To the reader: each result here is what a machine-learned model estimates the named functional would give, not a calculation or measurement. Some random noise has been added.

Q: What is the estimated r2SCAN best-site segregation energy for a single Au interstitial at the Ge(111) face beneath a layer of Au (remark: an idealized interface)? A: about -1.6 eV.
The estimated r2SCAN minimum segregation energy (interface minus semiconductor interior, at the most favourable site) for Al on the Si sublattice at the plane of contact between HfGe and SiGe(001) (remark: an idealized interface) is -0.04 eV.
Based on estimated r2SCAN, the segregation energy (final minus initial energy as the dopant leaves the semiconductor interior for the best interface site) for an extra F atom between lattice sites at the interface that Si(001) forms with amorphous Tb2O3 (remark: an idealized interface; a learned potential made the glass) is estimated at about -3.43 eV.
Note that the estimated r2SCAN segregation energy per dopant atom for one Al atom in place of a host Si atom at the buried interface of NbIr-covered Si(001) (remark: an idealized interface) is about -1.57 eV.
